These calculated values have been blurred a little, so none is exact.

For the InₓAl₁₋ₓAs (x = 0.6875)/InₓAl₁₋ₓAs (x = 0.375) heterojunction, (001) orientation, at the in-plane lattice constant of InP, approximate HSE06 + SOC gives the valence band discontinuity ΔEv (positive if higher in In₀.₆₈₇₅Al₀.₃₁₂₅As) as 0.1 eV.
If approximate HSE06 + SOC is used for the MgS₁₋ₓTeₓ (x = 0.25)/MgSe heterojunction, (001) orientation, at the in-plane lattice constant of ZnSe₀.₀₆₂₅Te₀.₉₃₇₅, the resulting valence band discontinuity ΔEv (positive if higher in MgS₀.₇₅Te₀.₂₅) is about 0.41 eV.
Within the approximate HSE06 + SOC approximation, the valence band discontinuity ΔEv (positive if higher in InAs₀.₅P₀.₅) for InAs0.5P0.5/InAs0.875P0.125 on InAs0.875P0.125(110) takes the value -0.2 eV.
The short answer is that the approximate HSE06 + SOC valence band discontinuity ΔEv (positive if higher in In₀.₉₃₇₅Ga₀.₀₆₂₅As₀.₆₈₇₅Sb₀.₃₁₂₅) for the In₀.₉₃₇₅Ga₀.₀₆₂₅As₀.₆₈₇₅Sb₀.₃₁₂₅/InₓAl₁₋ₓSb (x = 0.125) heterojunction, (001) orientation, at the in-plane lattice constant of InAs₀.₅₆₂₅Sb₀.₄₃₇₅ (remark: a layer has next to no gap) is about 0.09 eV.
The valence band discontinuity ΔEv (positive if higher in In₀.₈₁₂₅Al₀.₁₈₇₅P) that approximate HSE06 + SOC assigns to the InₓAl₁₋ₓP (x = 0.8125)/InₓGa₁₋ₓP (x = 0.8125) heterojunction, (110) orientation, at the in-plane lattice constant of In₀.₈₁₂₅Ga₀.₁₈₇₅P is -0.10 eV.
Approximate HSE06 + SOC valence band discontinuity ΔEv (positive if higher in Hg₀.₅Zn₀.₅S₀.₁₂₅Se₀.₈₇₅) for the Hg₀.₅Zn₀.₅S₀.₁₂₅Se₀.₈₇₅/Hg₀.₁₂₅Zn₀.₈₁₂₅Cd₀.₀₆₂₅S heterojunction, (110) orientation, at the in-plane lattice constant of MgS: 0.79 eV.
Here the valence band discontinuity ΔEv (positive if higher in Zn₀.₃₇₅Cd₀.₆₂₅S) for the ZnₓCd₁₋ₓS (x = 0.375)/Hg₀.₀₆₂₅Zn₀.₇₅Mg₀.₁₈₇₅S heterojunction, (001) orientation, at the in-plane lattice constant of ZnSe is given by approximate HSE06 + SOC as about -0.12 eV.
The valence band discontinuity ΔEv (positive if higher in Al₀.₆₈₇₅Ga₀.₃₁₂₅P₀.₃₇₅Sb₀.₆₂₅) that approximate HSE06 + SOC assigns to the Al₀.₆₈₇₅Ga₀.₃₁₂₅P₀.₃₇₅Sb₀.₆₂₅/ZnₓCd₁₋ₓSe (x = 0.625) heterojunction, (110) orientation, at the in-plane lattice constant of InP is about 1.10 eV.
Going by approximate HSE06 + SOC, the valence band discontinuity ΔEv (positive if higher in Si₀.₄₃₇₅Ge₀.₅₆₂₅) for Si0.4375Ge0.5625/Ge on Si0.5Ge0.5(001) should be about -0.07 eV.
In this work, the valence band discontinuity ΔEv (positive if higher in Al₀.₁₈₇₅Ga₀.₈₁₂₅Sb) for the AlₓGa₁₋ₓSb (x = 0.1875)/AlSb heterojunction, (001) orientation, at the in-plane lattice constant of AlSb at the approximate HSE06 + SOC level is about 0.34 eV.
For a system consisting of Al0.25Ga0.75P0.3125Sb0.6875/InP on InP(001), the approximate HSE06 + SOC valence band discontinuity ΔEv (positive if higher in Al₀.₂₅Ga₀.₇₅P₀.₃₁₂₅Sb₀.₆₈₇₅) is 1.04 eV.
The table lists the approximate HSE06 + SOC valence band discontinuity ΔEv (positive if higher in Si₀.₃₄₃₇₅Ge₀.₆₅₆₂₅) for the Si₁₋ₓGeₓ (x = 0.65625)/Ge heterojunction, (001) orientation, at the in-plane lattice constant of Si₀.₃₄₃₇₅Ge₀.₆₅₆₂₅ as -0.2 eV.
[approximate HSE06 + SOC] The valence band discontinuity ΔEv (positive if higher in Si₀.₅₃₁₂₅Ge₀.₄₆₈₇₅) for the Si₁₋ₓGeₓ (x = 0.46875)/Si₁₋ₓGeₓ (x = 0.8125) heterojunction, (001) orientation, at the in-plane lattice constant of Si₀.₅Ge₀.₅ is -0.4 eV.
With the approximate HSE06 + SOC functional, the valence band discontinuity ΔEv (positive if higher in GaAs) for GaAs/ZnSe on Ge(110) works out to about 0.8 eV.
At the approximate HSE06 + SOC level, the valence band discontinuity ΔEv (positive if higher in Al₀.₂₅Ga₀.₇₅N) for the AlₓGa₁₋ₓN (x = 0.25)/InₓAl₁₋ₓN (x = 0.0625) heterojunction, (0001) orientation, at the in-plane lattice constant of AlN (remark: this method failed a lab check: barrier for holes) is about 0.4 eV.
